compound & space group & case & method & remark & result \\
\hline
1L-ZrS$_2$ contacted by Sn(100) & - & - & ML-r2SCAN+rVV10 & - & unrelaxed interfacial cleavage energy 0.47 J/m2 \\
AlC$_2$ & Cmcm & - & ML-r2SCAN & - & estimated band gap E$_g$ 0.00 eV \\
Pmc21 AlGaN2(100) [wurtzite (11-20)] on F-43m LiAlGe(110), fit 2 & - & - & ML-r2SCAN+rVV10 with HSE06 band edges & - & VBO (AlGaN$_2$ relative to LiAlGe) -2.60 eV \\
BaDyFe$_2$S$_5$ & P3 & - & ML-r2SCAN+U & - & bulk modulus B 49.1 GPa \\
hexagonal Be(0001) on cubic HfW$_2$(100) & - & - & ML-r2SCAN+rVV10 & this method failed a lab check & work of separation W$_{sep}$ 4.39 J/m2 \\
BaVReO$_7$ & P2$_1$ & - & ML-r2SCAN & without LO-TO splitting & highest-frequency Γ mode without LO–TO splitting 1026 cm⁻¹ \\
amorphous In28Te68Se4 & - & - & ML-r2SCAN+rVV10 & a learned potential made the glass & mass density 5.74 g/cc \\
Ba$_6$Ge$_2$NH & P2$_1$/c & - & ML-r2SCAN+rVV10 & - & effective hole mass 0.79 m0 \\
La$_2$Sc$_3$Ni$_5$ & P4/nmm & - & ML-r2SCAN, quasi-harmonic to first order & - & mean linear thermal expansion coefficient at 300 K from r2SCAN 12.2 ppm/K \\
LiScGeO$_4$ & Pnma & $\mathrm{Ir_{Ge}}$ center, in the growth limit that most favours this defect & ML-r2SCAN with HSE06 band edges & further charges may be stable & defect formation energy at mid-gap 1.48 eV \\
LaCuInGa2 & Imm2 & - & ML-r2SCAN & - & E$_f$ -0.54 eV/atom \\
V2P2S5O5 & P212121 & Pd on P's site & ML-HSE06 & further charges may be stable & (+1/0) defect level above the top of the valence band 0.49 eV \\